Estimated by a model fitted to DFT

crystal & symmetry & system & functional & result \\
\hline
CdTe & F-43m & I migration by the interstitial mechanism, zinc-blende, charge -1 & ML-HSE & migration barrier 0.85 eV \\
bixbyite Y$_{2}$O$_{3}$ & - & complex formed by calcium at the yttrium position and carbon in an interstitial position (Ca$_\text{Y}$–C$_\text{i}$) & estimated HSE & E$_{bind}$ (positive if bound) for (Ca$_\text{Y}$–C$_\text{i}$)′ formed from Ca$_\text{Y}$′ + C$_\text{i}^{×}$ 0.31 eV \\
GaAs & F$\bar{4}$3m, no. 216 & vacancy-assisted diffusion of substitutional iodine on arsenic sites, zinc-blende, +3 charge state & ML-estimated r²SCAN & migration barrier 2.61 eV \\
bixbyite In2O3 & Ia-3 & La on In's site next to N on O's site & ML-predicted HSE & E$_{bind}$ (positive if bound) for (La$_\text{In}$–N$_\text{O}$)$^{•}$ formed from La$_\text{In}^{×}$ + N$_\text{O}^{•}$ 0.18 eV \\